Estimates, from a fitted model

For each compound: ML-estimated modulus of rigidity [GPa]; ML-estimated bulk modulus [gigapascals]
B₄N: 210, 210
NaAlTi₃O₈ (sodium aluminum titanium oxide): 58, 130
CdAg₂SiSe₄: 15.0, 52
BaFe2(GeO4)2 [C2/c]: 33.5, 76
SiMo5P2: 118, 250
Ti₂₃Ca₆ intermetallic [No. 225]: 31.1, 71
Sb₂S₅: 13.3, 18
Sr1.8Ba0.2CdAsP: 28.9, 47